orthorhombic ordered K1.5Na0.5P3 (No. 69) | an ML model of a calculation of effective masses (r2SCAN on HSE06's structure, without spin-orbit coupling) | direction-averaged hole mass 1.27 mₑ